Surrogate-model predictions

compound & system & functional & remark & ε(2−/−) − Ev [eV] \\
\hline
theta-Al2O3 & iron incorporated on the aluminum sublattice complexed with scandium incorporated on the aluminum sublattice & surrogate hybrid DFT (HSE06) & shallow levels aren't counted & 6.4 \\